compound; symmetry; theory; unscreened free-carrier plasma energy ħω_p [eV]
BaCa4N2Pt; No. 38; ML-r2SCAN; 1.52
Ta5RuRh4; P4/mmm; ML-r2SCAN; 6.33
Ba12Zr2RhC; I41/a; ML-r2SCAN+rVV10; 1.24
Y3Cu2Si4; C2/m; ML-r2SCAN; 3.40